Estimates for ideal, clean interfaces

P63/mmc Zr2InN(0001) on a Pa-3 PdAs2(111) substrate | estimated r2SCAN+rVV10 | ideal work of separation: 3.76 J/m2
Ibam Ba2ZnBi2(010) on a P-421m AgYTe2(001) substrate | estimated r2SCAN+rVV10 | ideal work of separation: 0.67 J/m2
Imm2 Cu2GeTe3(101) on a P63/mmc Tc(0001) substrate | estimated r2SCAN+rVV10 | ideal work of separation: 2.42 J/m2
P-6m2 ZrTe(11-20) on a P63mc Ru7B3(0001) substrate | estimated r2SCAN+rVV10 | ideal work of separation: 3.67 J/m2
P63/mmc Ti3Al(0001) on Immm RbO(011) | estimated r2SCAN+rVV10 (remark: this method failed a lab check: work of separation) | ideal work of separation: 0.51 J/m2
Pm-3n Mo3Si(111) on a Cmce LaOS(110) substrate | estimated r2SCAN+rVV10 (remark: this method failed a lab check: work of separation) | ideal work of separation: 2.1 J/m2
P63/mmc Ru(10-11) on a Pm-3m Pd3Sn(110) substrate | estimated r2SCAN+rVV10 | ideal work of separation: 3.8 J/m2
Os(0001)/monoclinic tungsten trioxide-structured WO3(010) | estimated r2SCAN+rVV10 (remark: this method failed a lab check: a work of adhesion's change between two substrates) | ideal work of separation: 0.87 J/m2
Pbam Ru5Si3(010) on a Fm-3m PbS(100) substrate | estimated r2SCAN+rVV10 (remark: this method failed a lab check: work of separation) | ideal work of separation: 1.75 J/m2
Fd-3m LaRh2(110) on a Pnma Co2Si(100) substrate | estimated r2SCAN+rVV10 | ideal work of separation: 3.95 J/m2
I4/mcm Co2B(110) on a Fm-3m Cu(110) substrate | estimated r2SCAN+rVV10 | ideal work of separation: 4.08 J/m2
Pca21 HfO2(110) on a Pm-3m K3AuO(110) substrate | estimated r2SCAN+rVV10 | ideal work of separation: 0.81 J/m2
Fm-3m KI(110) on P21/m ZrS3(001) | estimated r2SCAN+rVV10 | ideal work of separation: 0.24 J/m2
Ni(111)/CuAl2-structured W2B(101) | estimated r2SCAN+rVV10 (remark: this method has passed no lab check, and failed one on pairs that react) | ideal work of separation: 5.01 J/m2
P63/mmc TaS2(0001) on Pm-3n Nb3Au(100) | estimated r2SCAN+rVV10 | ideal work of separation: 2.43 J/m2
P-62m Pd2Si(10-10) on a P63/mmc Tb(0001) substrate | estimated r2SCAN+rVV10 | ideal work of separation: 3.76 J/m2
I41/a SrMoO4(001) on P4/nmm BiOCl(001) | estimated r2SCAN+rVV10 | ideal work of separation: 0.56 J/m2
Pm-3m ZrIr3(100) on a Fm-3m RbBr(100) substrate | estimated r2SCAN+rVV10 (remark: this method failed a lab check: work of separation) | ideal work of separation: 0.51 J/m2
P-6m2 TaN(11-20) on P42/mmc PtS(110) | estimated r2SCAN+rVV10 (remark: this method failed a lab check: work of separation) | ideal work of separation: 2.73 J/m2
V(110)/rock salt-structured ZrC(001) | estimated r2SCAN+rVV10 (remark: this method has passed no lab check, and failed one on pairs that react) | ideal work of separation: 3.95 J/m2
Pm-3m BaMoO3(111) on an Im-3m Li(111) substrate | estimated r2SCAN+rVV10 | ideal work of separation: 1.71 J/m2
R-3m NaYS2(0001) on C2/c LaNbO4(22-1) | estimated r2SCAN+rVV10 | ideal work of separation: 0.53 J/m2
I4/mcm CuAl2(110) on an I-42m Ag2BaGeS4(110) substrate | estimated r2SCAN+rVV10 (remark: this method failed a lab check: work of separation) | ideal work of separation: 1.32 J/m2
P21/m Ir4Si5(10-1) on F-43m AlSb(110) | estimated r2SCAN+rVV10 (remark: this method failed a lab check: work of separation) | ideal work of separation: 1.53 J/m2